Estimates, from a fitted model

Columns: ML-estimated formation enthalpy [eV per atom]; ML-estimated bulk modulus [GPa]
Ir12H7 0.12 290
LiNbS$_{3}$ -1.2 51
NaN -0.09 31.9
ErAsO4 -2.7 144
Br$_{3}$Er$_{3}$O$_{5}$Ti -3.2 61
CdS$_{3}$Zr -1.4 63
gamma-DyH$_{3}$ -0.63 87
Ga$_{2}$O$_{13}$Sb$_{6}$Te -1.6 45.3
I$_{7}$NbPb -0.50 11.7
Mn$_{2}$Br$_{0.1371}$N$_{0.7769}$ -0.38 132
CdMnO$_{3}$ -1.7 192
Ge$_{3}$Mn$_{2}$Ni$_{3}$O$_{20}$S$_{3}$ -1.7 84
Mg$_{3}$Y -0.14 43.8
Si6P -0.10 89
PRb$_{5}$Zn -0.16 7.1
CsO$_{2}$Yb -2.9 78
Hg$_{2}$Ir 0.07 100
Cu$_{3}$O$_{15}$V$_{4}$Zn$_{2}$ -1.9 83
H$_{8}$NiO$_{8}$S -1.2 37.3
In$_{3}$Sc$_{5}$ -0.53 72
CsReS4 -0.72 13.3
Ag$_{4}$F$_{3}$ -0.9 68
C$_{3}$Rh$_{4}$ 0.08 238
BeK$_{2}$S$_{2}$ -1.4 29.4